# Surrogate-model predictions

[ML-r²SCAN+rVV10] melt-quenched amorphous tantalum hafnium aluminum oxide (Hf/(Ta+Hf+Al) = 0.35, Al/(Ta+Hf+Al) = 0.27) (remark: a learned potential made the glass): modulus of elasticity in tension = 123 GPa